# Learned estimates of DFT results for possibly hypothetical materials (not first-principles results)

| Compound | Space group | System | Functional | Remark | Result |
|---|---|---|---|---|---|
| α-Ga₂O₃ (0001) contacted by La₂Sn₅ | - | - | ML-r2SCAN with HSE06 band edges | this method failed a lab check | Φ_Bn 0.59 eV |
| Ti₃Ir–a-ZrO₂ interface, interfacial oxygen 4.5 nm⁻² | - | - | ML-DFT (r2SCAN) | a learned potential made the glass; this method failed a lab check | effective work function (EWF) 3.68 eV |
| O-terminated diamond (110) contacted by Mg₂Er | - | - | ML-r2SCAN with HSE06 band edges | this method failed a lab check; 4f levels left out | Φ_Bn 3.77 eV |
| Cs₅As₆P₄Pt₁₀ | P6₃/m, no. 176 | - | ML-DFT (r2SCAN) | - | predicted electronic band gap 0.00 eV |
| W₄Nb | Fmmm, no. 69 | (102) surface plane | ML-DFT (r2SCAN) | - | surface formation energy 3.52 J m-2 |
| As₁₅Sb₂₂Se₆₃ glass | - | - | an ML model of a learned potential | - | density 4.83 g cm⁻³ |
| silica (SiO₂) | P3₂21, no. 154 | N_O center | ML-DFT (r2SCAN) | further charges may be stable | trap level E_t − E_v (0/-) 3.68 eV |
| Zn₅AgAl₆ | P2/m, no. 10 | - | ML-DFT (r2SCAN) | - | formation enthalpy 0.03 eV per atom |